# Surrogate-model predictions

Calculations on CaGa4O7 (space group P63/m) with ML-HSE06 hybrid DFT yield an electronic permittivity of 3.30. Calculations on La2Pd2O7 (space group Fd-3m) with ML-HSE06 hybrid DFT yield an electronic permittivity of 7.06. Calculations on triclinic Sr4Ca3Mg2P3N3 (space group P-1) with ML-r2SCAN and HSE06 yield an electronic permittivity of 6.40. With ML-HSE06 hybrid DFT, we obtain for tetragonal Co2YTaO6 (space group I4/m) an electronic permittivity of 4.47. Calculations on rhombohedral Ba2SmTaO6 (space group R-3) with ML-r2SCAN and HSE06 yield an electronic permittivity of 4.07. Calculations on monoclinic Rb3YAc2Te6 (space group C2/m) with ML-r2SCAN meta-GGA yield an electronic permittivity by r2SCAN of 5.27. Calculations on cubic CdFeCr4O8 (space group F-43m) with ML-HSE06, on the structure from r2SCAN+U yield an electronic permittivity of 4.72. With ML-r2SCAN meta-GGA, we obtain for Zn2(VO4)(OH) (space group P-1) an electronic permittivity of 3.74. With ML-HSE06 hybrid DFT, we obtain for Ga7Se10 (space group Fmmm) an electronic permittivity of 6.05. With ML-r2SCAN and r2SCAN+rVV10, we obtain for orthorhombic MgIBr (space group Pnma) an electronic permittivity of 3.68. Calculations on orthorhombic Ca3ZrZnGa5N9 (space group Imma) with ML-r2SCAN meta-GGA yield an electronic permittivity by r2SCAN of 6.38. Calculations on orthorhombic Na2V3O5(PO4)2 (space group Pccn) with ML-HSE06, on the structure from r2SCAN+U yield an electronic permittivity in HSE06 of 3.34. Calculations on cubic BaAg2F12 (space group P-43m) with ML-HSE06 hybrid DFT yield an electronic permittivity of 2.78. With ML-r2SCAN and r2SCAN+rVV10, we obtain for monoclinic Zn8In16Te7Se24S (space group P2_1/c) an electronic permittivity of 7.09. Calculations on orthorhombic Ba4Rh6SF25 (space group F222) with ML-r2SCAN meta-GGA yield an electronic permittivity of 3.61. Calculations on orthorhombic Ba6Ca7H26 (space group Immm) with ML-r2SCAN meta-GGA yield an electronic permittivity of 3.90.